| Formula | Space group | Method | Result |
|---|---|---|---|
| V₄TiN₅ | #187 | ML-r²SCAN | total DOS at the Fermi energy 0.269 per eV per atom |
| ordered K₁.₅Rb₁.₅ReO₅ | #15 | ML-r2SCAN shifted to the HSE06 gap | long-wavelength refractive index 1.81 |